These calculated values have been blurred a little, so none is exact

According to approximate HSE06, interstitial Li directly beside the Ti-on-Hf substitution in monoclinic HfO2 has a ε(0/-1) − E_V of 4.2 eV.
At the approximate HSE06 level, Cl on O's site next to F on O's site in β-Ga2O3 shows a binding energy (positive if they attract) (between neutral defects) of 0.1 eV.